Values estimated by a neural network for real and hypothetical materials:

| formula | symmetry | functional | bulk elastic modulus [GPa] |
|---|---|---|---|
| CaAu₂Zn₉ intermetallic | I4₁/amd, No. 141 | ML-r²SCAN | 94 |
| Cs₂Ni₂O₃ (cesium nickel oxide) | I2₁3, No. 199 | ML-r²SCAN | 33.7 |
| HBiOBr₂ | C222₁, No. 20 | ML-r²SCAN | 19.3 |
| BaTiTeO6 | R3 | ML-r²SCAN | 96 |
| Zr₄Zn₂O (zirconium zinc oxide) | P4/mmm, No. 123 | ML-r²SCAN | 128 |
| FeCrRb₂Cs₂O₈ | P-3, No. 147 | ML-r2SCAN+U | 27.3 |
| K₂FeAlO₄ (potassium iron aluminum oxide) | I-4, No. 82 | ML-r2SCAN+U | 72 |
| Y₄PTe₂S | P2/m, No. 10 | ML-r2SCAN+rVV10 | 79 |
| CoIn₇As₈S₃₂ | C2, No. 5 | ML-r²SCAN | 18.5 |
| Pr₃AlSi₂ (praseodymium aluminum silicide) | Pnma, No. 62 | ML-r²SCAN | 64 |
| ScBa₃Co₈ intermetallic | R3m, No. 160 | ML-r²SCAN | 60 |
| AgTe₂S | Cmcm, No. 63 | ML-r2SCAN+rVV10 | 49.1 |